Approximate values from a learned model for possibly hypothetical materials (not simulated directly)

When Be₃B₂O₃N₂ in R3m, No. 160 is calculated with ML-r²SCAN, the in-plane (ab) hole effective mass is 0.71 mₑ.